Surrogate-model predictions

formula, functional, remark, result
Im-3m iron(100)/P63/mmc beryllium(10-11) junction, ML-r2SCAN+rVV10, -, separation work 4.14 J m-2
Cmcm hafnium digermanide (001)/C2/m arsenic telluride (001) junction, ML-r2SCAN+rVV10, this method failed a lab check: work of separation, separation work 1.08 J m-2
I41md niobium arsenide (103)/Ia-3 gadolinium oxide (110) junction, ML-r2SCAN+rVV10, this method failed a lab check: work of separation, separation work 1.34 J m-2
bismuth(0001) coating on tantalum(V) nitride (011), ML-r2SCAN+rVV10, this method failed its lab check, ideal work of separation (W_sep) 0.64 J m-2
P4/mbm V3B2(110)/P-3m1 Sm2O2Se(01-11) junction, ML-r2SCAN+rVV10, this method failed a lab check: work of separation, separation work 2.67 J m-2
P-3m1 CaZn2P2(0001) on P213 RuSi(100), ML-r2SCAN+rVV10, -, separation work 1.96 J m-2
Fm-3m gold(100)/P-31c Ti3O(10-10) junction, ML-r2SCAN+rVV10, -, separation work 3.69 J m-2
I4/mcm pentatantalum trisilicide (110)/Pm-3m SrHg(111) junction, ML-r2SCAN+rVV10, -, separation work 2.15 J m-2
P21/m Nb2Se3(10-1) on Pm-3m RuAl(100), ML-r2SCAN+rVV10, -, separation work 2.57 J m-2
Fd-3m LaMg2(110)/P63/mmc dysprosium(0001) junction, ML-r2SCAN+rVV10, -, separation work 1.93 J m-2
Fm-3m ThGe(100) on P4/nmm BaZrN2(001), ML-r2SCAN+rVV10, this method failed a lab check: work of separation, separation work 1.52 J m-2
P-6m2 MoP(10-10) on P-6m2 TaN(10-11), ML-r2SCAN+rVV10, -, separation work 3.78 J m-2
R-3m RbSmSe2(10-11) on Fm-3m PbS(100), ML-r2SCAN+rVV10, -, separation work 0.37 J m-2
Fm-3m yttrium phosphide (100)/P63/mmc cobalt(10-10) junction, ML-r2SCAN+rVV10, -, separation work 2.61 J m-2
P63/mmc tungsten disulfide (0001)/R-3m SnSb2Te4(0001) junction, ML-r2SCAN+rVV10, -, separation work 0.24 J m-2
Fm-3m iridium(110)/P4/mmm PdHg(110) junction, ML-r2SCAN+rVV10, -, separation work 3.27 J m-2
I-42d copper indium diselenide (101)/P63mc beryllium oxide (10-10) junction, ML-r2SCAN+rVV10, -, separation work 0.26 J m-2
P63/mmc Mg(0001) on I41/a CaMoO4(101), ML-r2SCAN+rVV10, this method failed a lab check: work of separation, separation work 0.64 J m-2
P-6m2 LiPd(0001) on Fd-3m LaPt2(110), ML-r2SCAN+rVV10, -, separation work 2.65 J m-2
P63/mmc magnesium(10-11)/Cmcm tantalum monoboride (001) junction, ML-r2SCAN+rVV10, -, separation work 2.6 J m-2
P4/nmm Bi2OS2(001)/Pm-3m lanthanum aluminate (110) junction, ML-r2SCAN+rVV10, -, separation work 0.56 J m-2
I4/m Hf5Te4(100)/Fm-3m lead telluride (110) junction, ML-r2SCAN+rVV10, this method failed a lab check: work of separation, separation work 0.41 J m-2
ruthenium(0001) coating on N-terminated tungsten carbide-type tantalum nitride (10−12), ML-r2SCAN+rVV10, "this method has passed no lab check, and failed one on pairs that react", ideal work of separation (W_sep) 2.84 J m-2
P63/mmc ruthenium(10-11)/Cmcm zirconium disilicide (021) junction, ML-r2SCAN+rVV10, -, separation work 4.91 J m-2
I4/mmm hafnium dihydride (101)/Fd-3m magnesium orthogermanate (110) junction, ML-r2SCAN+rVV10, this method failed a lab check: work of separation, separation work 2.03 J m-2
Fm-3m hafnium dodecaboride (100)/Fm-3m zirconium nitride (100) junction, ML-r2SCAN+rVV10, -, separation work 2.93 J m-2
Fddd TiGe2(111) on P63/mcm Hf5Ge3(10-11), ML-r2SCAN+rVV10, -, separation work 2.97 J m-2
Fm-3m Ir(100) on P-4m2 AlInP2(112) [zincblende (110)], ML-r2SCAN+rVV10, this method failed a lab check: work of separation, separation work 4.06 J m-2
P-421c tetrapalladium sulfide (001)/Pm-3m thallium chloride (100) junction, ML-r2SCAN+rVV10, this method failed a lab check: work of separation, separation work 1.07 J m-2
Pm-3m HfIr3(111)/P63/m Ti3Se4(10-10) junction, ML-r2SCAN+rVV10, -, separation work 2.46 J m-2
I4/mmm TaNi2(001)/F-43m yttrium platinum antimonide (100) junction, ML-r2SCAN+rVV10, this method failed a lab check: work of separation, separation work 2.67 J m-2
NiAl(110) on YAlO3(010) (orthorhombic perovskite structure), ML-r2SCAN+rVV10, this method failed a lab check: a work of adhesion's change between two substrates, ideal work of separation (W_sep) 2.04 J m-2